* Ca3MoN4 in Pmn21: ML-r2SCAN (remark: without LO-TO splitting) highest Γ-point phonon frequency 868 cm-1
* a-La27.2Al12.8O60: an ML model of a learned potential volumetric mass density 5.30 g/cm^3
* SrSiO3(100) in P-1: ML-r2SCAN E_surf 0.70 J/m2
* ordered Ca2Hf3.5Zr3.5O16 in Cc, vacancy on the Zr sublattice (VZr): ML-HSE06 (remark: further charges may be stable) (0/-) thermodynamic transition level above the valence band edge 1.61 eV
* Pb (001) on TiO2 (100) (rutile type): ML-r²SCAN+rVV10 (remark: this method failed a lab check) interfacial work of separation 0.41 J/m2
* Ir6Sn4Ni2Fe3V in Cmc21: ML-r2SCAN predicted band gap 0.00 eV
* CeSnO4 in Cmc21: ML-HSE06, on the structure from r²SCANh electronic contribution to the relative permittivity at the HSE06 level 4.73
* Rh2SbAs in P21/m: ML-r2SCAN ħω_p 3.43 eV